Calculated results with some random noise added

bixbyite Sc2O3, nearest-neighbour pair of Al occupying one Sc site and Zr at a site normally held by Sc by approximate HSE06 → complex binding energy, Al_Sc(0) + Zr_Sc(+1) → Al_Sc–Zr_Sc(+1) 0.28 eV